Estimates, from a fitted model

Columns: ML-estimated elastic constant C44 [GPa]; ML-estimated Debye temperature [kelvins]
Nb0.96Zr0.04, 21 268
Sm5Ir3, 28 176
CoTaO4, 90 496
La2GaN3, 69 386
LuGe2Ni2C, 56 314
SrMg(CS3)2, 17 282
La0.2Na0.8, 5.0 149
LuPt2B2C, 63 317